ML estimates for materials that may not exist (not first-principles results)

Ca₃CeBa₄Al₁₂ (Pmm2, No. 25) by ML-r2SCAN+U => enthalpy of formation -0.33 eV atom⁻¹
Al0.6875Ga0.3125N/In0.1875Al0.8125N on GaN(10−10) by ML-HSE06 + spin-orbit coupling (remark: this method failed a lab check) => Ec(In₀.₁₈₇₅Al₀.₈₁₂₅N) - Ec(Al₀.₆₈₇₅Ga₀.₃₁₂₅N) -0.47 eV
Fdd2 Ba3P4(010) on R3m BaTiO3(11-20) by ML-r2SCAN+rVV10 with HSE06 band edges => Ev(Ba₃P₄) - Ev(BaTiO₃) 3.12 eV
Ca5Sc2Sn3Ge2O5 (P63/mmc) by ML-r²SCAN (remark: without LO-TO splitting) => highest Γ-point phonon frequency 630 1/cm